# Output of a DFT surrogate for known or invented materials (not calculations)

Crystal  Symmetry  System  Theory  Remark  Result
Sc10Zr2Se13  R3m, rhombohedral  -  ML-HSEsol  -  formation energy -1.8 eV atom⁻¹
VCsP2S7(010) slab  Cc, monoclinic  -  ML-r2SCAN  -  surface energy γ 0.1 J/m2
Lu9K5Br4F52  R-3, rhombohedral  F-site vacancy (V_{F})  ML-HSE06  further charges may be stable  (+/0) level relative to the valence band maximum 2.5 eV
AgScP2O7  P21/c  (10-1) surface, from the bulk band edges  ML-HSE06  -  ionization energy 8.0 eV
MoY6O12(0001) slab  R-3, rhombohedral  -  ML-r2SCAN  -  ionization energy 6.1 eV
IrCr6V2Sc3Hf4  R-3m, rhombohedral  -  ML-r2SCAN  -  formation energy -0.1 eV atom⁻¹
Pt6Ni5Mo(001) slab  Immm, orthorhombic  -  ML-r2SCAN  -  work function Φ 5.0 eV
RuBa3NaS6  R-3c, rhombohedral  -  ML-r2SCAN  -  bulk modulus B0 47 GPa
Au27YLi26  Pm-3m, cubic  -  ML-r2SCAN  -  modulus of rigidity (G) 21 GPa
KSn2As3O12  I-4, tetragonal  -  ML-r2SCAN  -  effective hole mass 10 m0
chalcopyrite Ga0.5Al0.5N  -  diffusion of interstitial Al, ion charge: 3, path: the easiest  ML-r2SCAN on a learned potential's paths  -  migration energy ΔEm 2.0 eV
LaSrTlBr6  P-31c, trigonal  temperature: 300  ML-r2SCAN+rVV10  -  κL (avg., isotopically pure, 300 K, r2SCAN-BTE) 0.4 W/mK
SrZn  Pm-3m  -  ML-r2SCAN  -  bulk modulus B0 28 GPa
I4_1/amd Sn(110) grown on Fm-3m Li2S(110)  -  -  ML-r2SCAN+rVV10  this method failed a lab check  work of separation (WoS) 0.4 J/m2
Bi2Se3 (bismuth selenide)  R-3m, rhombohedral  interchange of one Bi atom and one Se atom, charge: 0  ML-r2SCAN+rVV10  -  formation energy of a pair of neighbouring anti-site defects 2.2 eV
Ge21.2Al16O55.2N7.5 glass  -  -  ML-r2SCAN+rVV10  a learned potential made the glass  E-modulus 106 GPa
V2Ba2Br7F7  P6_3cm, hexagonal  -  ML-r2SCAN  -  r2SCAN-calculated ε_inf 4.6
LiTaO3 (lithium tantalate)  P-1, triclinic  neutral O-site vacancy (V_{O}), O-rich limit  ML-r2SCAN  -  defect formation enthalpy ΔHf 6.2 eV
Ag37Ni4ScCa3  P6_3mc, hexagonal  -  ML-r2SCAN  -  ωp 4.0 eV
PdNi3Mg  Pm-3m, cubic  -  ML-r2SCAN  -  formation energy -0.1 eV atom⁻¹
AuCu/GaN(000-1) Schottky junction  -  -  ML-r2SCAN  -  interfacial energy γ 1.4 J/m2
Pm-3n V3Sb(111) grown on Fm-3m PbS(111)  -  -  ML-r2SCAN+rVV10  this method failed a lab check  work of separation (WoS) 2.7 J/m2
HgSiTeO6  P-31c, trigonal  -  ML-r2SCAN  -  low-frequency dielectric constant 11
ordered In0.5Ga0.5S  I-42d, tetragonal  -  ML-HSE06, on the structure from r2SCAN  -  high-frequency dielectric constant (HSE06) 6.9
Au4NiCaO8  Ibam, orthorhombic  O-site vacancy (V_{O})  ML-r2SCAN with HSE06 band edges  further charges may be stable  (0/-) level relative to the valence band maximum 1.9 eV
Au2MgBa5  I4/mcm, tetragonal  -  ML-r2SCAN  -  formation energy -0.4 eV atom⁻¹
a-ZrO2 covered by crystalline HfZrN2  -  -  ML-r2SCAN  a learned potential made the glass  unrelaxed interfacial separation energy per unit area 2.4 J/m2
Sb(0001) on MoSi2(001) (molybdenum disilicide structure)  -  -  ML-r2SCAN+rVV10  this method failed a lab check  interfacial cleavage energy 1.0 J/m2
Al2SeS4(110) slab  I4/m, tetragonal  from the bulk band edges  ML-r2SCAN+rVV10  -  ionization energy 5.9 eV
crystalline Mo3Ni on amorphous ZrO2  -  -  ML-r2SCAN  a learned potential made the glass  unrelaxed interfacial separation energy per unit area 2.8 J/m2
Zr24.2Ba13.6O62.1 glass  -  -  ML-r2SCAN with HSE06's shift  a learned potential made the glass; this method failed a lab check  predicted Tauc gap 5.2 eV
VTe2 contact to 1L PdSe2  -  -  ML-r2SCAN+rVV10 with HSE06 band edges  this method failed a lab check  Schottky barrier Φn 1.2 eV